Machine-learning estimates, not calculations

hexagonal Ta$_2$GaC(0001)/bcc Cr(110)
functional: estimated r2SCAN+rVV10
ideal work of separation (W$_{sep}$): 4.8 J m-2